Machine-learning estimates for materials that may not exist:

Formula & Method & Remark & Electron barrier [eV] \\
\hline
TaC(100)–1L-h-BN interface & ML-r²SCAN+rVV10 with HSE06 band edges & this method failed a lab check & 2.0 \\
monolayer SnS2 on Au(111) & ML-r²SCAN+rVV10 with HSE06 band edges & this method failed a lab check & 0.2 \\
NbSe₂–1L-WSSe (S side down) interface & ML-r²SCAN+rVV10 with HSE06 band edges & this method failed a lab check & 1.5 \\
IrO₂(110)–1L-Sb₂Te₃ interface & ML-r²SCAN+rVV10 with HSE06 band edges & this method failed a lab check & 0.1 \\